Machine-learning estimates, not calculations

We ran ML-estimated HSE06 on carbon at the oxygen position paired with sodium at the zirconium position in m-O₂Zr and found that its pair binding energy ((C_O–Na_Zr)′′′′′ formed from C_O′′ + Na_Zr′′′, positive means attraction) is -1.84 eV.
When As on O's site next to interstitial O in bixbyite In2O3 (Ia-3) is calculated with ML-predicted HSE06 (remark: shallow levels aren't counted), the transition level ε(5+/3+) measured from the VBM is 0.75 eV.
We ran estimated HSE06 on a substitutional palladium impurity paired with manganese in an interstitial position in c-Si and found that its pair binding energy ((Pd_Si–Mnᵢ)•• formed from Pd_Si× + Mnᵢ••, positive means attraction) is 0.93 eV.
When carbon at the oxygen position paired with titanium at the lanthanum position in hexagonal La₂O₃ is calculated with surrogate HSE06, the pair binding energy ((C_O–Ti_La)′′ formed from C_O′′ + Ti_La×, positive means attraction) is 0.73 eV.
When magnesium at the gallium position paired with niobium at the gallium position in ZB AsGa is calculated with ML-predicted HSE06, the pair binding energy (E_F at midgap, positive means attraction) is 0.33 eV.
We ran ML-predicted HSE06 on iodine at the silicon position paired with copper in an interstitial position in 4H-CSi (remark: shallow levels aren't counted) and found that its transition level ε(+/0) measured down from the CBM is 1.14 eV.
We ran ML-predicted r2SCAN on S migration by the interstitial mechanism in GaN (P63mc) (wurtzite, charge +2) and found that its migration barrier is 1.21 eV.
When rhenium at the hafnium position paired with tin at the hafnium position in baddeleyite-type HfO₂ is calculated with surrogate HSE06, the pair binding energy (Fermi level at the host's own trapped hole's level, positive means attraction) is 0.11 eV.
When Alᵢ migration in diamond-cubic C (#227) (q=0) is calculated with ML-estimated r2SCAN, the migration barrier is 1.57 eV.
When a substitutional antimony impurity paired with lithium in an interstitial position in diamond-cubic Ge (#227) is calculated with ML-estimated HSE06, the pair binding energy ((Sb_Ge–Liᵢ)•• formed from Sb_Ge• + Liᵢ•, positive means attraction) is -0.3 eV.
We ran ML-estimated HSE06 on boron at the zirconium position paired with scandium at the zirconium position in O₄SiZr (#141) and found that its pair binding energy ((B_Zr–Sc_Zr)× formed from B_Zr• + Sc_Zr′, positive means attraction) is 0.81 eV.
We ran ML-estimated HSE06 on beryllium at the silicon position paired with lanthanum at the silicon position in sinoite (N₂OSi₂) and found that its pair binding energy (E_F at the VBM, positive means attraction) is 1.94 eV.
When oxygen at the nitrogen position paired with sodium in an interstitial position in wurtzite AlN is calculated with estimated HSE06, the pair binding energy ((O_N–Naᵢ)× formed from O_N′ + Naᵢ•, positive means attraction) is 1.39 eV.
When arsenic at the oxygen position paired with a vacant oxygen site in rhombohedral perovskite AlLaO₃ is calculated with ML-predicted HSE06 (remark: shallow levels aren't counted), the transition level ε(+/0) measured from the VBM is 3.98 eV.
We ran ML-predicted r2SCAN on Brᵢ migration in θ-Al₂O₃ (#12) (q=+3) and found that its migration barrier is 1.03 eV.
We ran ML-r2SCAN on Cuᵢ migration in α-quartz O₂Si (#154) (q=0) and found that its migration barrier is 0.14 eV.